These calculated values have been blurred a little, so none is exact

Calculations on a defect pair of an As-for-Si substitution and a vanadium-for-Si substitution in 4H-SiC with approximate hybrid DFT (HSE06) yield a donor level (+1/0) above E<sub>v</sub> of 1.93 eV. With approximate hybrid DFT (HSE06), we obtain for the (C<sub>O</sub> + H<sub>i</sub>) complex in o-HfO<sub>2</sub> in Pca2<sub>1</sub>, orthorhombic a transition level (-1/-3) above E<sub>v</sub> of 4.67 eV. With approximate hybrid DFT (HSE06), we obtain for the (Hf<sub>Al</sub> + O<sub>i</sub>) complex in sapphire (Al<sub>2</sub>O<sub>3</sub>) (remark: the host may rearrange around Hf_Al–O_i(-2)) a double acceptor level (-1/-2) above E<sub>v</sub> of 7.34 eV.